Estimates for ideal, clean interfaces

Calculations on Pmn21 AgCu2PS4(010) on Pmn21 Cu2MgSiS4(010) with ML-r2SCAN+rVV10 yield a work of separation of 0.76 J/m².
With ML-r2SCAN+rVV10, we obtain for chalcopyrite AgAlTe2(110) grown on orthorhombic SnS(100) a work of separation of 0.24 J/m².
With ML-r2SCAN+rVV10, we obtain for skutterudite IrAs3(100) grown on orthorhombic OsP2(101) a work of separation of 2.25 J/m².
With ML-r2SCAN+rVV10, we obtain for I23 Bi12SiO20(110) on I-43d Bi4Ge3O12(110) a work of separation of 1.32 J/m².
With ML-r2SCAN+rVV10, we obtain for SiC(110) [F-43m] grown on cubic antiperovskite Ca3PN(110) a work of separation of 1.59 J/m².
Calculations on fcc Au(100) grown on marcasite-type CuSe2(010) with ML-r2SCAN+rVV10 yield a work of separation of 1.05 J/m².
With ML-r2SCAN+rVV10, we obtain for cubic Ti2C(110) grown on cubic LaNi2(110) a work of separation of 3.61 J/m².
Calculations on P6/mmm YCu5(10-10) on P63mc CdS(10-10) with ML-r2SCAN+rVV10 (remark: this method failed a lab check: work of separation) yield a work of separation of 1.69 J/m².